## GaO6Sc3 (space group R-3), Co_Ga
ML-HSE06 hybrid DFT results
remark: further charges may be stable
transition level above valence band (0/-1): 2.49 eV

## BiO7Y3 (space group Pnma), vanadium substitutional on Y
ML-r²SCAN with HSE06 band edges results
remark: further charges may be stable
transition level above valence band (0/-1): 2.66 eV

## Ba2GeO3 (space group P213), interstitial H
ML-DD-RSH-CAM results
remark: further charges may be stable
transition level above valence band (0/-1): 2.97 eV

## Cs2S5Th2 (space group Cmce), S_i
ML-HSE06 hybrid DFT results
remark: further charges may be stable
transition level above valence band (0/-1): 1.64 eV

## AsIn4P3 (space group Amm2), B_P
ML-r²SCAN+rVV10 with HSE06 band edges results
remark: further charges may be stable
transition level above valence band (0/-1): 0.17 eV

## Ga3InO6 (space group P-1), Cl_O
ML-HSE06 hybrid DFT results
remark: further charges may be stable
transition level above valence band (0/-1): 3.92 eV

## LiN4ReSr2 (space group P2_1/m), Ba_Sr
ML-r²SCAN with HSE06 band edges results
remark: further charges may be stable
transition level above valence band (0/-1): 3.25 eV

## Mg3O4Zn (space group P4/mmm), N_O
ML-r²SCAN with HSE06 band edges results
remark: further charges may be stable
transition level above valence band (0/-1): 1.51 eV

## O8P2RbV (space group P2_1/c), Sc_V
ML-HSE06 hybrid DFT results
remark: further charges may be stable
transition level above valence band (0/-1): 1.81 eV

## Li2O2 (space group C2/m), N on O's site
ML-r²SCAN with HSE06 band edges results
remark: further charges may be stable
transition level above valence band (0/-1): 3.77 eV

## ErNbO4 (space group C2/c), Er vacancy
ML-r²SCAN with HSE06 band edges results
remark: further charges may be stable; 4f levels left out
transition level above valence band (0/-1): 1.32 eV

## K2SnTe4Th (space group P2/m), V_Te
ML-r²SCAN+rVV10 with HSE06 band edges results
remark: further charges may be stable
transition level above valence band (0/-1): 1.27 eV